Estimates, from a fitted model

For each compound: ML-estimated thermal conductivity [W/(m K)]; ML-estimated bulk modulus [GPa]; ML-estimated heat of formation [eV/atom]
CsHgAs (Pnma) | 0.97 23 -0.42
SrCl1.98Br0.02 | 1.91 35 -2.88
Mo2N2O | 19.1 240 -0.88
FeP3 | 17.7 140 -0.41
Hg0.87Mn0.13S | 0.73 52 -0.35
Ba3Sc2Sn3O12 | 3.42 140 -2.93
Cs4SnCl6 | 0.333 12 -1.95
MnSb2 (manganese diantimonide) | 9.4 49 -0.13